Predictions of a model fitted to DFT for possibly hypothetical materials:

When CoRaF5 in C2/m is calculated with ML-r2SCAN+U shifted to the HSE06 gap, the long-wavelength Δn is 0.06. When H16C11SO in P-1 is calculated with ML-r2SCAN+rVV10 shifted to the HSE06 gap, the long-wavelength Δn is 0.25.